The point defect Cl_{S} in tetragonal silver tungsten sulfide (space group I-42m) was studied in ML-HSE06 (remark: further charges may be stable), where its transition level ε(0/+) measured from the VBM equals 1.11 eV. The point defect Co_{Mg} in rhombohedral Ba2C6MgN6O6 (space group R-3) was studied in ML-DD-RSH-CAM (remark: further charges may be stable), where its transition level ε(0/+) measured from the VBM equals 1.67 eV. S on N's site in YSc2N3 (space group P-3m1) was studied in ML-HSE06 (remark: further charges may be stable), where its transition level ε(0/+) measured from the VBM equals 0.87 eV. F on O's site in SrAgAsO4 (space group Cmcm) was studied in ML-r2SCAN with HSE06 band edges (remark: further charges may be stable), where its transition level ε(0/+) measured from the VBM equals 2.23 eV. Within ML-HSE06, the point defect N_{O} in cubic zinc indate (space group Fd-3m) (remark: further charges may be stable) is found to have a transition level ε(0/+) measured from the VBM of 1.07 eV. Within ML-r2SCAN with HSE06 band edges, the point defect v_{Al} in orthorhombic aluminum arsenite (space group Pnma) (remark: further charges may be stable) is found to have a transition level ε(0/+) measured from the VBM of 0.47 eV. The point defect F_{Te} in monoclinic Ca6S5Te (space group C2/m) was studied in ML-r2SCAN+rVV10 with HSE06 band edges (remark: further charges may be stable), where its transition level ε(0/+) measured from the VBM equals 2.72 eV. The point defect Nb_{Ti} in tetragonal lead titanate (space group I4/m) was studied in ML-r2SCAN with HSE06 band edges (remark: further charges may be stable), where its transition level ε(0/+) measured from the VBM equals 3.20 eV. Within ML-HSE06, O vacancy in ZrTiH12C10O7 (space group P2/c) (remark: further charges may be stable) is found to have a transition level ε(0/+) measured from the VBM of 2.35 eV. Within ML-HSE06, the point defect La_{Al} in triclinic AlMnS5Sr2 (space group P1) (remark: further charges may be stable) is found to have a transition level ε(0/+) measured from the VBM of 0.27 eV. F vacancy in Cd2ZnSnF8 (space group Cmmm) was studied in ML-HSE06 (remark: further charges may be stable), where its transition level ε(0/+) measured from the VBM equals 2.63 eV. Within ML-r2SCAN with HSE06 band edges, the point defect Li_{i} in tetragonal platinum(II) sulfide (space group P42/m) (remark: further charges may be stable) is found to have a transition level ε(0/+) measured from the VBM of 1.23 eV.